Estimates, from a fitted model

Columns: ML-estimated enthalpy of formation [eV/atom]; ML-estimated modulus of compression [GPa]; ML-estimated coefficient of thermal conductivity [W/(cm K)]
intermetallic In$_{0.91}$Bi$_{0.09}$, -0.06 39.7 0.21
Li$_{2}$Si (lithium silicide), -0.25 35.2 0.10
BiO$_{0.2}$Se$_{0.8}$I (Pnma), -0.45 25.3 0.0056
intermetallic Nb$_{2}$Hg, 0.05 152 0.23
Ta$_{2}$Cu$_{3}$Se$_{3}$N$_{2}$O$_{14}$, -1.37 46.8 0.019
Ge(NbS$_{3}$)$_{2}$, -0.92 47.9 0.029
Fe$_{1.023}$Sb$_{0.5}$As$_{0.5}$, -0.15 98 0.033
GdMo2, 0.01 131 0.20